HgCdO2(11-1) on RbLaS2(10-11) was studied in ML-r2SCAN+rVV10 with HSE06 band edges, where its valence band lineup (HgCdO2 measured from RbLaS2) equals -0.4 eV. YAlO3(001) on Bi2Sn2O7(110) was studied in ML-r2SCAN+rVV10 with HSE06 band edges, where its valence band lineup (YAlO3 measured from Bi2Sn2O7) equals -0.5 eV.